Estimated by a model fitted to DFT

## ZnSe(110) (F$\bar{4}$3m) covered by TiSb$_{2}$(110) (I4/mcm)
ML-predicted r2SCAN+rVV10 results
remark: this method failed a lab check: work of separation
work of interfacial separation: 0.81 J/m^2

## LiC(101) (Immm) covered by BaBr$_{2}$(101) (Pnma)
ML-predicted r2SCAN+rVV10 results
work of interfacial separation: 0.33 J/m^2